Estimated by a model fitted to DFT

Formula & Method & Remark & Result \\
\hline
Fm-3m LaH2(111) on I41/a SrMoO4(101) & estimated r2SCAN+rVV10 & this method failed a lab check: work of separation & work per unit area to separate the interface into two free surfaces 0.76 J/m^2 \\
cubic Nb$_{3}$Ge(100) grown on tetragonal Cu$_{2}$ZnSnSe$_{4}$(100) & estimated r2SCAN+rVV10 & this method failed a lab check: work of separation & work per unit area to separate the interface into two free surfaces 2.95 J/m^2 \\
L10 NbIr(100) grown on orthorhombic Sr$_{2}$Ge(010) & estimated r2SCAN+rVV10 & this method failed a lab check: work of separation & work per unit area to separate the interface into two free surfaces 2.94 J/m^2 \\
trigonal Ti$_{6}$O(10$\bar{1}$0) grown on hexagonal Zr(10$\bar{1}$0) & estimated r2SCAN+rVV10 & - & work per unit area to separate the interface into two free surfaces 4.12 J/m^2 \\
monoclinic Co$_{2}$Al$_{9}$(001) grown on α-Pt$_{2}$Si(100) & estimated r2SCAN+rVV10 & - & work per unit area to separate the interface into two free surfaces 3.49 J/m^2 \\
La(111) deposited on CaMoO$_{4}$(001) (scheelite structure) & estimated r2SCAN+rVV10 & this method failed a lab check: a work of adhesion's change between two substrates & reversible work per unit area to separate the interface into two free surfaces 1.86 J/m^2 \\
cubic ZnGa$_{2}$O$_{4}$(100) grown on zinc-blende AlSb(110) & estimated r2SCAN+rVV10 & - & work per unit area to separate the interface into two free surfaces 1.59 J/m^2 \\
cubic ScPt$_{3}$(111) grown on hexagonal MoTe$_{2}$(0001) & estimated r2SCAN+rVV10 & this method failed a lab check: work of separation & work per unit area to separate the interface into two free surfaces 1.24 J/m^2 \\